Estimated by a model fitted to DFT

ML-predicted HSE06 run on Cu2O, Al atom at an interstitial site in charge state +3, cuprite finished: migration barrier = 0.79 eV
surrogate r2SCAN run on TiO2, Re interstitial with charge +2, anatase finished: migration energy = 1.68 eV
ML-r2SCAN run on ZnS (F-43m), Zr migration by the interstitial mechanism, zinc-blende, charge +2 finished: diffusion barrier = 1.24 eV
ML-predicted r2SCAN run on Si, Mg on interstitial sites in the 0 charge state, diamond-cubic finished: migration energy = 1.23 eV